Surrogate-model predictions

crystal	method	remark	result
R-3 calcium stannate (10-14) deposited on Pm-3m thallium bromide (110)	ML-r2SCAN+rVV10	-	ideal work of separation (W_sep) 0.84 J/m2
Pnma SrRuO3(010) on I4/mcm Ta2B(001)	ML-r2SCAN+rVV10	-	ideal work of separation (W_sep) 6.57 J/m2
P6/mmm LaGa2(10-12) deposited on Im-3m tantalum(110)	ML-r2SCAN+rVV10	-	ideal work of separation (W_sep) 2.88 J/m2
lead(111) on calcium molybdate (001)	ML-r2SCAN+rVV10	this method failed a lab check: a work of adhesion's change between two substrates	separation work 0.34 J/m2
Pnma HfSi(001) on R-3m Bi(01-12)	ML-r2SCAN+rVV10	-	ideal work of separation (W_sep) 1.44 J/m2
P4_2/mnm CoGa3(001) deposited on Imma zinc orthostannate (001) [spinel (100)]	ML-r2SCAN+rVV10	this method failed a lab check: work of separation	ideal work of separation (W_sep) 2.02 J/m2
Pm-3m nickel monoaluminide (110) deposited on P-31c Ti3O(10-11)	ML-r2SCAN+rVV10	-	ideal work of separation (W_sep) 3.25 J/m2
Pnma dinickel germanide (100) deposited on Cmcm YGe(111)	ML-r2SCAN+rVV10	-	ideal work of separation (W_sep) 2.46 J/m2
R-3m KErTe2(11-20) deposited on Fd-3m silicon(111)	ML-r2SCAN+rVV10	-	ideal work of separation (W_sep) 1.27 J/m2
P4/mmm CoPt(101) deposited on Im-3m lithium(110)	ML-r2SCAN+rVV10	-	ideal work of separation (W_sep) 2.69 J/m2
Fm-3m thorium(100) deposited on Fm-3m potassium iodide (100)	ML-r2SCAN+rVV10	this method failed a lab check: work of separation	ideal work of separation (W_sep) 0.39 J/m2
I-4 Zr3Te(101) on P21/c Co2Al9(101)	ML-r2SCAN+rVV10	-	ideal work of separation (W_sep) 2.79 J/m2